Machine-learning estimates, not calculations

P213 CoSi(100) on P6/mmm LaCu2(0001) by estimated r2SCAN+rVV10 => ideal work of separation 2.93 J/m²
NbAs(001) on a Cs2P3(001) substrate by estimated r2SCAN+rVV10 (remark: this method failed a lab check: work of separation) => ideal work of separation 0.4 J/m²
Ti5Si4(001) on a Zr2InN(0001) substrate by estimated r2SCAN+rVV10 => ideal work of separation 3.37 J/m²
MoSi2(110) on a cubic C(111) substrate by estimated r2SCAN+rVV10 (remark: this method failed a lab check: work of separation) => ideal work of separation 5.59 J/m²
In(101) on a CuS2(110) substrate by estimated r2SCAN+rVV10 => ideal work of separation 1.01 J/m²
I4/mmm HfH2(101) on Pnma ZrGe(110) by estimated r2SCAN+rVV10 => ideal work of separation 1.92 J/m²
NbRh3(111) on a NbAu2(10-10) substrate by estimated r2SCAN+rVV10 => ideal work of separation 5.24 J/m²
RhSi(110) on a K2PtCl6(110) substrate by estimated r2SCAN+rVV10 (remark: this method failed a lab check: work of separation) => ideal work of separation 0.55 J/m²
Cd(0001) on a Ti3Al(20-21) substrate by estimated r2SCAN+rVV10 => ideal work of separation 2.4 J/m²
Y3Ge5(001) on a WSe2(0001) substrate by estimated r2SCAN+rVV10 (remark: this method failed a lab check: work of separation) => ideal work of separation 0.36 J/m²
Zr5Si3(10-11) on a ScAl3(110) substrate by estimated r2SCAN+rVV10 => ideal work of separation 2.93 J/m²
Pnma HfSi(210) on Fd-3m Bi2Ru2O7(100) by estimated r2SCAN+rVV10 => ideal work of separation 2.83 J/m²
YP(100) on an YZn(110) substrate by estimated r2SCAN+rVV10 => ideal work of separation 1.52 J/m²
Cu(100) on a KHoS2(10-11) substrate by estimated r2SCAN+rVV10 (remark: this method failed a lab check: work of separation) => ideal work of separation 0.94 J/m²
Fdd2 Sr3P4(010) on P63/mmc Sc2O2S(0001) by estimated r2SCAN+rVV10 => ideal work of separation 0.65 J/m²
Na(100) on a CdBr2(0001) [4H polytype] substrate by estimated r2SCAN+rVV10 (remark: this method failed a lab check: work of separation) => ideal work of separation 0.37 J/m²
ScB2(0001) on a SrSe(100) substrate by estimated r2SCAN+rVV10 (remark: this method failed a lab check: work of separation) => ideal work of separation 0.93 J/m²
RbLuSe2(0001) on an AlAs(111)B substrate by estimated r2SCAN+rVV10 => ideal work of separation 0.61 J/m²
Al(111) on a Ta2Ni(101) substrate by estimated r2SCAN+rVV10 => ideal work of separation 4.37 J/m²
Ti(0001)–Al-terminated 211 MAX-structured Nb2AlC(0001) interface by estimated r2SCAN+rVV10 (remark: this method has passed no lab check, and failed one on pairs that react) => ideal work of separation 3.95 J/m²
LiC(112) on an As2Se3(010) substrate by estimated r2SCAN+rVV10 => ideal work of separation 0.3 J/m²
MoB(001) on a Cd(0001) substrate by estimated r2SCAN+rVV10 => ideal work of separation 1.73 J/m²
Ta2Se(001) on an AuBr(001) substrate by estimated r2SCAN+rVV10 (remark: this method failed a lab check: work of separation) => ideal work of separation 0.31 J/m²
Y5Ge3(10-10) on a SrTa4O11(10-12) substrate by estimated r2SCAN+rVV10 (remark: this method failed a lab check: work of separation) => ideal work of separation 2.56 J/m²